Approximate values: calculated results with some random noise added.

In the case of Se substituting for Ge or Si at the Si0.5Ge0.5/Si(111) heterointerface (1.95×10¹⁴ atoms/cm²) (remark: the alloy is an ordered stand-in), the partition energy (inside Si0.5Ge0.5 less inside Si) from approximate DFT-HSE06 is 0.02 eV.
Next is an interstitial hydrogen impurity at the film-substrate interface of GaAs on Ge(001) (1.55×10¹⁴ atoms/cm²) (remark: another sort of site lies lower), where approximate DFT-r2SCAN puts the partition energy (inside GaAs less inside Ge) at 0.28 eV.
At the approximate DFT-r2SCAN level, the partition energy (inside Ge less inside Si) for Se replacing Ge or Si at the interface between Ge and the Si(001) substrate (1.69×10¹⁴ atoms/cm²) is 0.1 eV.
Approximate DFT-HSE06 predicts the partition energy (inside In0.25Ga0.75N less inside GaN) for Sn in place of Ga or In at the interface of In0.25Ga0.75N on GaN(0001) (2.85×10¹⁴ per cm²) to be -0.34 eV.
Evaluating the partition energy (inside Si0.75Ge0.25 less inside Si) for S substituting for Ge or Si at the Si0.75Ge0.25/Si(001) heterointerface (1.69×10¹⁴ atoms/cm²) (remark: the alloy is an ordered stand-in) with approximate DFT-HSE06 gives about -0.19 eV.
We report the approximate DFT-HSE06 partition energy (inside In0.25Ga0.75N less inside GaN) for B substituting for Ga or In at the In0.25Ga0.75N/GaN(0001) interface (2.85×10¹⁴ atoms/cm²) as about -0.5 eV.
System: Te_Ge or Te_Si at the Ge/Si0.25Ge0.75(001) heterointerface (1.59×10¹⁴ atoms/cm²) (remark: the alloy is an ordered stand-in); functional: approximate DFT-HSE06; partition energy (inside Ge less inside Si0.25Ge0.75): about 0.04 eV.
With exchange and correlation described by approximate DFT-HSE06, the partition energy (inside AlN less inside GaN) for Sc substituting for Al or Ga at the AlN/GaN(0001) interface (2.85×10¹⁴ atoms/cm²) is about -0.20 eV.
If you need the partition energy (inside Ge less inside Si) for Zn replacing Ge or Si at the interface between Ge and the Si(110) substrate (1.59×10¹⁴ atoms/cm²), approximate DFT-r2SCAN gives -0.87 eV.
Going by approximate DFT-r2SCAN, the partition energy (inside Si0.75Ge0.25 less inside Si) for As in place of Ge or Si at the interface of Si0.75Ge0.25 on Si(001) (1.69×10¹⁴ per cm²) (remark: the alloy is an ordered stand-in) should be about 0.05 eV.
We consider Se in place of Ge or Si at the interface of Si0.5Ge0.5 on Si(111) (1.95×10¹⁴ per cm²) (remark: the alloy is an ordered stand-in), for which the approximate DFT-HSE06 partition energy (inside Si0.5Ge0.5 less inside Si) is about -0.15 eV.
At the approximate DFT-r2SCAN level, the partition energy (inside Ge less inside Si) for H_i at the Ge/Si(001) heterointerface (1.69×10¹⁴ atoms/cm²) is 0.17 eV.
Approximate DFT-r2SCAN partition energy (inside In0.25Ga0.75N less inside GaN) for Zn substituting for Ga or In at the In0.25Ga0.75N/GaN(0001) interface (2.85×10¹⁴ atoms/cm²): -0.06 eV.
Property: partition energy (inside In0.5Al0.5P less inside In0.5Ga0.5P); system: Fe replacing Al, Ga or In at the interface of In0.5Al0.5P grown on (001) In0.5Ga0.5P (1.55×10¹⁴ atoms/cm²); approximate DFT-r2SCAN value: about 0.02 eV.
This section concerns an interstitial sodium impurity at the film-substrate interface of Si0.5Ge0.5 on Ge(001) (1.55×10¹⁴ atoms/cm²) (remark: the alloy is an ordered stand-in), whose partition energy (inside Si0.5Ge0.5 less inside Ge) in approximate DFT-r2SCAN is about -0.08 eV.
